Formula  Space group  System  Functional  Remark  Result
La28Al3In6Sn2Rh5  Immm  neutral Sn vacancy, Sn-rich  ML-DFT (r2SCAN)  -  defect formation enthalpy ΔH_f 3.33 eV
BeCuGe2As4  I-42m, No. 121  -  ML-r2SCAN+rVV10  -  incompressibility 78 GPa
amorphous Fe49Co34Ta17 alloy (at.%)  -  -  ML-DFT (r2SCAN)  a learned potential made the glass  energy of formation ΔE_f 0.08 eV per atom
a-Si81H11N8 (2.191 g/cc)  -  -  ML-r2SCAN+rVV10  a learned potential made the glass  energy of formation ΔE_f 0.11 eV per atom
C5H8N10  P2_1, No. 4  (012) facet  ML-r2SCAN+rVV10  -  E_vac − E_VBM 6.44 eV
crystalline Ti3AlN4/a-ZrO2 interface, with 4.5 interfacial O atoms per nm²  -  -  ML-DFT (r2SCAN)  a learned potential made the glass; this method failed a lab check  eWF 4.56 eV
fcc Pd(100) contact to chalcopyrite AgGaTe2(103)  -  -  ML-r2SCAN+rVV10 with HSE06 band edges  this method failed a lab check  n-type SBH 0.66 eV
Ba dissolved in Pt at 450 K  -  -  ML-DFT (r2SCAN)  -  segregation free energy at grain boundaries (ΔF_seg) -2.00 eV